Surrogate-model predictions

| Formula | Space group | Case | Method | Result |
|---|---|---|---|---|
| HfO2 | Pca21 | Be on Hf's site next to Zr on Hf's site | estimated HSE06 | binding energy of the complex (Be_Hf (q = -1) + Zr_Hf (q = 0) ⇌ (Be_Hf-Zr_Hf) (q = -1), energy cost of separating the pair) 0.09 eV |
| 4H-SiC | - | interstitial Fe atom next to an Au atom occupying a C lattice site | ML-predicted HSE06 | binding energy of the complex (Au_C (q = -2) + Feᵢ (q = 0) ⇌ (Au_C-Feᵢ) (q = -2), energy cost of separating the pair) 1.56 eV |
| wurtzite AlN | P6₃mc, no. 186 | interstitial Cl atom next to a Ti atom occupying an Al lattice site | surrogate HSE06 | binding energy of the complex (Ti_Al (q = -1) + Clᵢ (q = -1) ⇌ (Ti_Al-Clᵢ) (q = -2), energy cost of separating the pair) 0.56 eV |